Please note that all values here are machine-learned estimates of the indicated method's results, not actual calculations or measurements. Some random noise has been added.

The entry for the Zr-on-Al substitution as a nearest neighbour of Au on the Al sublattice in wurtzite AlN records the ML-estimated HSE06 defect binding energy (pair and separate parts all uncharged, positive means bound) as 4.4 eV.
With ML-estimated HSE06, the defect-pair binding energy for W at a site normally held by Hf adjacent to an interstitial Ni atom in hafnon, HfSiO4 (remark: all defects neutral) is about 4.9 eV.
For the neutral complex binding energy for one Sn atom in place of a host N atom next to the Sb_O substitutional defect in Si2N2O (Cmc21), the ML-estimated HSE06 value is about 1.64 eV.
At the ML-estimated HSE06 level, the association energy (energy released on pairing, with all species neutral) for Sb substituting for Mo next to the vanadium adatom in monolayer MoTe2 is 2.6 eV.
When a pair of adjacent defects in wurtzite AlN comprising substitutional Te on the N site and Te at a site normally held by N is treated with ML-estimated HSE06, the pair binding energy (neutral charge states, negative if unbound) is -0.5 eV.
ML-estimated HSE06 | the first-neighbour pair formed by one As atom in place of a host C atom and one Sb atom in place of a host C atom in SiC (F-43m) (remark: all defects neutral) | pairwise binding energy | about 0.26 eV
[ML-estimated HSE06] The association energy (energy released on pairing, with all species neutral) for a complex of an extra H atom on the monolayer and an added Au atom on top of the layer at nearest-neighbour separation in monolayer WS2 is 3.3 eV.
We report the ML-estimated HSE06 pairing energy (isolated neutral defects minus neutral pair, positive if bound) for a pair of adjacent defects in monolayer MoS2 comprising a single Li adatom and one As atom in place of a host S atom as 1.87 eV.
For a defect pair in orthorhombic Si2N2O with interstitial Ti next to interstitial Mn, the pairing energy (isolated neutral defects minus neutral pair, positive if bound) expected from ML-estimated HSE06 is 2.9 eV.
For the defect-pair binding energy of the nearest-neighbour pair of one Pt atom in place of a host Sr atom and the S_O substitutional defect in tetragonal SrTiO3 (remark: all defects neutral), ML-estimated HSE06 yields about 1.5 eV.
For a pair of adjacent defects in α-quartz SiO2 comprising a single F interstitial and the Ag_i defect, ML-estimated HSE06 gives the pair binding energy (energy of the isolated neutral defects minus that of the neutral pair) as 5.6 eV.
Within the ML-estimated HSE06 approximation, the neutral complex binding energy for the 1NN complex of a single Hf interstitial with the La_In substitutional defect in crystalline InGaZnO4, with Ga and Zn ordered in rows takes the value about 0.5 eV.
Our ML-estimated HSE06 estimate of the pair stabilization energy (energy saved by combining two neutral defects into a neutral complex) for substitutional Cu on the Sn site and Ru on the Sn sublattice side by side in SnO2 (P42/mnm) is about 0.9 eV.
